Surrogate-model predictions

| compound | functional | remark | ideal work of separation [J m⁻²] |
|---|---|---|---|
| palladium silicide (112̄1) (Fe2P type) with a rhenium(0001) overlayer | ML-r2SCAN+rVV10 | this method has passed no lab check, and failed one on pairs that react | 4.16 |
| orthorhombic GeAsSe(001)/4H silicon carbide (112̄0) | ML-r2SCAN+rVV10 | - | 0.99 |
| rock-salt nickel oxide (100)/orthorhombic copper antimony disulfide (100) | ML-r2SCAN+rVV10 | - | 0.74 |
| I41/amd WB(001) on R32 Ni3Se2(10-11) | ML-r2SCAN+rVV10 | - | 1.79 |
| I4/mmm In(101) on Pmmn CuTe(001) | ML-r2SCAN+rVV10 | - | 0.45 |
| cubic zinc diselenide (100)/cubic rubidium fluoride (100) | ML-r2SCAN+rVV10 | - | 0.21 |
| bcc lithium(111)/orthorhombic disilicon dinitride oxide (100) | ML-r2SCAN+rVV10 | this method failed a lab check: work of separation | 3.43 |
| tetragonal titanium trialuminide (112)/monoclinic molybdenum dioxide (010) | ML-r2SCAN+rVV10 | - | 2.75 |